Surrogate-model predictions

La2BiO2(103)/TiH2(101) interface
functional: ML-r²SCAN+rVV10
W_sep: 1.17 J/m^2

P-3m1 La2O2Se(0001) on P-1 Ca2V2O7(101)
functional: ML-r²SCAN+rVV10
W_sep: 0.84 J/m^2

TiTc(110)/monoclinic Ga2O3(100) interface
functional: ML-r²SCAN+rVV10
remark: this method failed a lab check: work of separation
W_sep: 1.51 J/m^2

Cs2HgO2(110)/Bi2Te3(0001) interface
functional: ML-r²SCAN+rVV10
W_sep: 0.26 J/m^2

LaBO3(101)/CdAs2O6(10-10) interface
functional: ML-r²SCAN+rVV10
W_sep: 1.23 J/m^2

I41/amd Sn(101) on Cmcm Y3Ge4(001)
functional: ML-r²SCAN+rVV10
W_sep: 1.46 J/m^2

ZrSi(001)/SiS2(110) interface
functional: ML-r²SCAN+rVV10
remark: this method failed a lab check: work of separation
W_sep: 0.66 J/m^2

I-42d SiO2(110) on P21 HfZrO4(001) [ferroelectric hafnia (100)]
functional: ML-r²SCAN+rVV10
W_sep: 2.98 J/m^2

NdGa2(0001)/Sn(101) interface
functional: ML-r²SCAN+rVV10
W_sep: 2.12 J/m^2

Mo(110)/cubic La(111) interface
functional: ML-r²SCAN+rVV10
W_sep: 3.13 J/m^2

Lu(10-10)/Ru(10-11) interface
functional: ML-r²SCAN+rVV10
W_sep: 4.52 J/m^2

fcc Co(111)/K2SO4(001) interface
functional: ML-r²SCAN+rVV10
remark: this method failed a lab check: work of separation
W_sep: 0.3 J/m^2